Compound & Space group & Functional & Square of the largest thickness-shear coupling factor k [%] \\
\hline
beryllium tungsten oxide (Be$_4$WO$_7$) & F$\bar{4}$3m & ML-r²SCAN & 1 \\